Machine-learning estimates, not calculations

Calculations on tetragonal La2Pd2O5(100) grown on trigonal MgAl2C2(0001) with estimated r2SCAN+rVV10 yield an interfacial work of separation of 1.3 J/m^2.
With estimated r2SCAN+rVV10, we obtain for Al(001) on Re-terminated rhenium diboride-structured ReB2(0001) (remark: this method has passed no lab check, and failed one on pairs that react) an interfacial work of separation of 4.5 J/m^2.
With estimated r2SCAN+rVV10, we obtain for hexagonal MoTe2(0001) grown on orthorhombic SiSe2(010) an interfacial work of separation of 0.2 J/m^2.
Calculations on Ca(111) on MnP-structured NiGe(011) with estimated r2SCAN+rVV10 (remark: this method has passed no lab check, and failed one on pairs that react) yield an interfacial work of separation of 2.4 J/m^2.
With estimated r2SCAN+rVV10, we obtain for trigonal CaMg2Sb2(0001) grown on rhombohedral GaF3(0001) an interfacial work of separation of 2 J/m^2.
Calculations on C15 YRh2(111) grown on cubic SrPd2(111) with estimated r2SCAN+rVV10 yield an interfacial work of separation of 3.4 J/m^2.
With estimated r2SCAN+rVV10, we obtain for cubic TlBr(110) grown on 2H-AgAlO2(10-10) an interfacial work of separation of 0.6 J/m^2.
With estimated r2SCAN+rVV10, we obtain for orthorhombic Mo2C(111) grown on β-Ta2N(10-10) an interfacial work of separation of 4.7 J/m^2.
Calculations on Im-3m Li(110) on F-43m HfPdSn(100) with estimated r2SCAN+rVV10 (remark: this method failed a lab check: work of separation) yield an interfacial work of separation of 1.8 J/m^2.
With estimated r2SCAN+rVV10, we obtain for P-6m2 ZrTe(11-20) on R-3m RbDyS2(11-20) (remark: this method failed a lab check: work of separation) an interfacial work of separation of 1 J/m^2.
With estimated r2SCAN+rVV10, we obtain for Pnma Ca2Sn(100) on Pbca HfO2(001) an interfacial work of separation of 1.3 J/m^2.
Calculations on cubic LiZn(111) grown on fluorite CaF2(111) with estimated r2SCAN+rVV10 (remark: this method failed a lab check: work of separation) yield an interfacial work of separation of 0.6 J/m^2.
Calculations on CrB-type NiB(111) grown on hexagonal NiSb(10-11) with estimated r2SCAN+rVV10 yield an interfacial work of separation of 2.7 J/m^2.
With estimated r2SCAN+rVV10, we obtain for trigonal IrGe4(0001) grown on delafossite PtCoO2(01-12) an interfacial work of separation of 1.9 J/m^2.
With estimated r2SCAN+rVV10, we obtain for tetragonal FePt(100) grown on monoclinic TiO(20-1) an interfacial work of separation of 3.4 J/m^2.
With estimated r2SCAN+rVV10, we obtain for fcc Pt(111) grown on hexagonal YGa2(11-20) an interfacial work of separation of 4.2 J/m^2.